Estimates, from a fitted model

For each compound: ML-estimated band gap [electron-volts]; ML-estimated total thermal conductivity [W/(m K)]; ML-estimated microhardness [GPa]; ML-estimated melting temperature [K]
Sr9LiHg3BiS14 | 2.3 0.63 2.1 1422
BaY3SiSe7 | 2.1 0.75 3.8 1584
Ba2FN | 1.9 1.10 3.0 1466
Na1.92K0.08Ga2SnS6 | 2.7 1.35 1.9 949
Cs2NaYH6 | 4.0 1.53 2.2 877
Bi2SnHg3Se8 | 1.0 0.360 0.9 882
SrHoSbO5 | 4.5 2.07 7.5 2102
DyP2BiO8 | 4.4 2.04 5.6 1502
NaSc(GeSe3)2 | 1.8 1.06 2.1 1022
Rb3EuBr6 | 2.5 0.87 0.65 924
Ca0.83Mn0.17N | 1.1 4.03 6.9 1625
B2SbO2 | 2.3 13.7 7.4 891
Ce3TeO7 | 2.9 2.19 7.9 2172
Ce3InNiS7 | 1.5 1.27 4.1 1711
GdBi2HO4 | 2.4 2.09 3.6 1277
Se4P2Br3 | 2.2 1.35 0.60 430